Predictions of a model fitted to DFT for real and hypothetical materials (not simulated directly)

| Compound | Symmetry | Case | Theory | Remark | (-/0) CTL above the VBM [eV] |
|---|---|---|---|---|---|
| monoclinic AlInLa2O6 | P21/c | O vacancy | ML-r²SCAN with HSE06 band edges | further charges may be stable | 5.11 |
| trigonal selenium | P3121 | Cl at a substitutional site | ML-r²SCAN+rVV10 with HSE06 band edges | further charges may be stable | 0.88 |
| orthorhombic Mg3Cs4H10 | Cmce | Li incorporated on the Mg sublattice | ML-DD-RSH-CAM | further charges may be stable | 2.11 |
| trigonal Ca2Sb2Te5 | P-3m1 | Sb vacancy | ML-r²SCAN+rVV10 with HSE06 band edges | further charges may be stable | 0.00 |
| orthorhombic silver metagermanate | P212121 | Al incorporated on the Ge sublattice | ML-HSE06 | further charges may be stable | 0.36 |
| GaTe | C2/m | N on Te's site | ML-r²SCAN+rVV10 with HSE06 band edges | further charges may be stable | 0.10 |
| orthorhombic SnZnCu2Se2S2 | Fmm2 | Sn vacancy | ML-HSE06 | further charges may be stable | 0.64 |
| rhombohedral ordered Mg0.2Cd0.8Te | R3m | Ni incorporated on the Mg sublattice | ML-r²SCAN+rVV10 with HSE06 band edges | further charges may be stable | 1.28 |